1. CuVN₂ (copper vanadium nitride) in P6₃/mmc, hexagonal: ML-PBEsol modulus of rigidity 79 GPa
2. Cs₂MnNb₆Cl₁₈ (cesium manganese niobium chloride) in R3̄, rhombohedral: ML-HSE06 high-frequency dielectric constant ε∞ 4.57